Every entry in this file is a machine-learned estimate of what the listed functional would return, not a calculated or measured result. Some random noise has been added.

We consider a defect pair in SiGe, ordered as zinc blende (the real alloy is random) with O on the Ge sublattice next to one Cr atom in an interstitial position (remark: all defects neutral), for which the ML-estimated HSE06 pair binding energy is about 2.1 eV.
This section concerns interstitial Zn with Hf substituting for Si as its nearest neighbour in β-Si3N4, whose defect binding energy (pair and separate parts all uncharged, positive means bound) in ML-estimated HSE06 is 1.00 eV.
Evaluating the relaxed separation work for the Pd(001)/PdCoO2(01-12) (delafossite structure) boundary decorated with Zr at a coverage of 0.78 ML (remark: not checked against measurements) with ML-estimated r2SCAN gives 2.57 J/m².
For the neutral-pair binding energy (positive when the pair is more stable than its separate neutral parts) of a defect pair in SiGe, ordered as zinc blende (the real alloy is random) with the Cr-on-Ge substitution next to a single Se atom replacing Ge, ML-estimated HSE06 yields 1.3 eV.
